Values estimated by a neural network (not simulated directly)

Crystal	Symmetry	Case	Theory	Result
cubic ZrN (zirconium nitride)	Fm-3m	(100) surface plane	ML-BEEF-vdW, on RPBE's structures	BEEF-vdW nitrogen adsorption energy E_ads 0.53 eV
Hf2AlC	I4mm	(100) surface	ML-r²SCAN	energy of hydrogen adsorption with the regularized-restored SCAN (r²SCAN) functional -1.05 eV
Ru3Al2B2	Cmmm	(310) surface	an ML model of the study of adsorption in HSE06+D4 (starting from r²SCAN's structures)	HSE06+D4 adsorption energy of hydrogen -0.77 eV
orthorhombic MgNiLu	Pma2	(100) surface plane	ML-RPBE	E_ads(N) from RPBE -1.23 eV
trigonal Fe8NbHf3	P3m1	(10-15) surface plane	ML-RPBE	E_ads(N) from RPBE -2.11 eV
rhombohedral La3SbP2	R-3m	(21-31) surface plane	an ML model of the study of adsorption in HSE06+D4 (starting from r²SCAN+rVV10's structures)	HSE06+D4 adsorption energy of oxygen -1.13 eV
monoclinic W2Ru2La15O18	C2/c	(510) surface plane	ML-RPBE	E_ads(H) from RPBE -0.71 eV
trigonal Au6Ag6InLa6	P3m1	(10-12) surface plane	an ML model of the study of adsorption in HSE06+D4 (starting from r²SCAN's structures)	HSE06+D4 adsorption energy of sulfur -2.77 eV
orthorhombic AlLa3C3	Pmma	(001) surface plane	an ML model of the study of adsorption in HSE06+D4 (starting from r²SCAN's structures)	HSE06+D4 adsorption energy of oxygen -2.28 eV
monoclinic C14H10N2OS	Pc	(010) surface plane	ML-r²SCAN	energy of hydrogen adsorption with the regularized-restored SCAN (r²SCAN) functional 0.44 eV
trigonal TiSeS	P3m1	(0001) surface plane	ML-RPBE	E_ads(H) from RPBE 0.59 eV
BaLaCuTe3	Pnma	(010) surface	an ML model of the study of adsorption in HSE06+D4 (starting from r²SCAN+rVV10's structures)	HSE06+D4 adsorption energy of sulfur -0.27 eV
tetragonal Zr5Si2Te	I4/mcm	(101) surface plane	ML-RPBE	E_ads(H) from RPBE -1.11 eV
monoclinic CoFe3B4	Pm	(012) surface plane	ML-r²SCAN	ΔE_CH3* (r2SCAN) 0.34 eV
hexagonal CuErSi	P63/mmc	(11-20) surface plane	ML-RPBE	E_ads(S) from RPBE -2.59 eV
tetragonal ordered Hf0.5Zr0.5C	P4/mmm	(001) surface plane	ML-r²SCAN	ΔE_CO* (r2SCAN) -1.38 eV
monoclinic Sb4Se4	P21/c	(010) surface plane	ML-RPBE	E_ads(N) from RPBE 2.00 eV
trigonal Cu2GdAgP2	P-3m1	(0001) surface plane	ML-RPBE	E_ads(H) from RPBE 0.38 eV
monoclinic Ta2Te	C2/m	(010) surface plane	ML-RPBE	RPBE adsorption energy of OH -0.93 eV
monoclinic Al8Si2BS17	Cc	(010) surface plane	an ML model of the study of adsorption in HSE06 (starting from r²SCAN's structures)	energy of oxygen adsorption with the Heyd–Scuseria–Ernzerhof (HSE06) functional -0.35 eV
tetragonal Zn3Nb2	P4/m	(121) surface plane	ML-r²SCAN	energy of hydrogen adsorption with the regularized-restored SCAN (r²SCAN) functional -1.05 eV
orthorhombic Rh2GaW4	Cmcm	(130) surface plane	an ML model of the study of adsorption in HSE06+D4 (starting from r²SCAN's structures)	HSE06+D4 adsorption energy of nitrogen -2.07 eV
rhombohedral AlCo8Y3	R3m	(01-18) surface plane	ML-r²SCAN	energy of carbon adsorption with the regularized-restored SCAN (r²SCAN) functional 1.06 eV
tetragonal Ga4V2Y	I4/mmm	(101) surface plane	ML-BEEF-vdW, on RPBE's structures	BEEF-vdW nitrogen adsorption energy E_ads -0.93 eV
Y28Ni9Pt3	P63mc	(10-10) surface	ML-RPBE	RPBE adsorption energy of CO -2.55 eV
monoclinic AlHf2C3	C2/m	(131) surface plane	ML-RPBE	E_ads(O) from RPBE -0.95 eV
cubic OsTaAs	F-43m	(331) surface plane	ML-RPBE	E_ads(H) from RPBE -0.61 eV
hexagonal In2Si12P7	P-6	(12-31) surface plane	ML-RPBE	E_ads(H) from RPBE -0.59 eV
tetragonal Sr2Si5N8	I-42d	(116) surface plane	ML-RPBE	RPBE adsorption energy of OH -1.04 eV
olivine-type MnCaGeO4	-	(010) surface plane	an ML model of the study of adsorption in HSE06 (starting from r²SCAN's structures)	E_ads of NH3 (HSE06) -0.99 eV
orthorhombic POs	Pmmn	(010) surface plane	an ML model of the study of adsorption in HSE06+D4 (starting from r²SCAN+rVV10's structures)	HSE06+D4 adsorption energy of hydrogen -0.79 eV
hexagonal NiWP2	P63/mmc	(10-14) surface plane	ML-r²SCAN	energy of hydrogen adsorption with the regularized-restored SCAN (r²SCAN) functional -0.92 eV